Within ML-r2SCAN and r2SCAN+rVV10, monoclinic PbSb$_2$S$_6$ (space group C2/m, No. 12) is found to have a static ε$_r$ of 28.2. hexagonal Gd$_3$WO$_6$(BO$_3$) (space group P6$_3$, No. 173) was studied in ML-r2SCAN and HSE06, where its static ε$_r$ equals 15.5. Within ML-r2SCAN, orthorhombic zinc zirconate (ZnZrO$_3$) (space group Pca2$_1$, No. 29) is found to have a static ε$_r$ of 27.2. monoclinic CaGaTiO$_4$F (space group C2/c, No. 15) was studied in ML-r2SCAN, where its static ε$_r$ equals 34.9. Within ML-r2SCAN+U and PBEsol+U, BaCdHfO4 (space group Imma) is found to have a static ε$_r$ of 18.3. Within ML-r2SCANh, trigonal bismuth tungstate (Bi$_2$WO$_6$) (space group P31c, No. 159) is found to have a static ε$_r$ of 44.9. Within ML-r2SCAN+U and HSE06, Co(BF4)2 (space group C2/c) is found to have a static ε$_r$ of 3.74. Within ML-PBE0, monoclinic RbTlEr$_4$Sn$_2$W$_4$O$_{24}$ (space group P2, No. 3) is found to have a static ε$_r$ of 16.9. Within ML-r2SCAN, hexagonal calcium zinc oxysulfide (CaZnOS) (space group P6$_3$mc, No. 186) is found to have a static ε$_r$ of 10.5. rhombohedral Sc$_4$MnO$_6$ (space group R$\bar{3}$c, No. 167) was studied in ML-r2SCAN+U, where its static ε$_r$ equals 24.2. triclinic Y$_6$MgO$_4$(PO$_4$)$_4$ (space group P$\bar{1}$, No. 2) was studied in ML-HSE06, where its static ε$_r$ equals 12.0. Sc2W4O15 (space group P21/c) was studied in ML-r2SCAN, with HSE06's ε∞, where its static ε$_r$ equals 7.8. cinnabar-type mercury(II) oxide was studied in ML-r2SCAN and r2SCAN+rVV10, where its static ε$_r$ equals 11.2. Within ML-r2SCAN+rVV10 and HSE06, monoclinic Gd(BrO$_3$)(OH)$_2$ (space group P2$_1$, No. 4) is found to have a static ε$_r$ of 8.4. Within ML-r2SCAN and HSE06, orthorhombic LaNdZr$_2$O$_7$ (space group Imma, No. 74) is found to have a static ε$_r$ of 33.1. Within ML-r2SCAN+U and PBEsol+U, triclinic Li$_2$MnO$_2$F (space group P$\bar{1}$, No. 2) is found to have a static ε$_r$ of 14.6. rhombohedral Al$_2$SeS (space group R3m, No. 160) was studied in ML-r2SCAN, where its static ε$_r$ equals 7.5. Cs2Cd6Te7 (space group P42nm) was studied in ML-r2SCAN, where its static ε$_r$ equals 11.3. Within ML-r2SCAN0, orthorhombic LaBe$_3$Al$_3$O$_9$ (space group Pca2$_1$, No. 29) is found to have a static ε$_r$ of 11.6. Within ML-r2SCAN, Ba6Ti5PbO17 (space group Cmc21) is found to have a static ε$_r$ of 52.3. Within ML-r2SCAN and HSE06, rhombohedral Mn$_2$AlCr$_3$S$_8$ (space group R$\bar{3}$m, No. 166) is found to have a static ε$_r$ of 10.0. tetragonal calcium sulfate (CaSO$_4$) (space group I4$_1$/amd, No. 141) was studied in ML-r2SCAN+U and HSE06, where its static ε$_r$ equals 6.53. Within ML-r2SCAN+U and HSE06, ZrW7Si16O48 (space group P-1) is found to have a static ε$_r$ of 7.2. Within ML-r2SCAN and r2SCAN+rVV10, Sm3CuSiS7 (space group P63) is found to have a static ε$_r$ of 14.1. Rb2Cu(H2As2O7)2·2H2O (space group P-1) was studied in ML-r2SCAN+U and HSE06, where its static ε$_r$ equals 5.72. monoclinic Li$_4$TiNb$_2$TeO$_{11}$ (space group C2/c, No. 15) was studied in ML-r2SCAN, where its static ε$_r$ equals 43.2. Within ML-r2SCANh, rhombohedral Mg$_2$MnB$_3$Te$_2$As$_3$Se (space group R3m, No. 160) is found to have a static ε$_r$ of 9.7. Within ML-r2SCAN+U and HSE06, monoclinic CaNiSi$_2$O$_6$ (space group C2/c, No. 15) is found to have a static ε$_r$ of 8.0. hexagonal RbPrCdS$_3$ (space group P6$_3$mc, No. 186) was studied in ML-r2SCAN and r2SCAN+rVV10, where its static ε$_r$ equals 10.9. rhombohedral NiSi(BO$_3$)$_2$ (space group R$\bar{3}$, No. 148) was studied in ML-r2SCAN+U, with HSE06's ε∞, where its static ε$_r$ equals 7.8. SnSbSeOF (space group C2/m) was studied in ML-HSE06+D3, where its static ε$_r$ equals 43.3. RaZr(AlO3)2 (space group R-3) was studied in ML-r2SCAN, where its static ε$_r$ equals 13.5.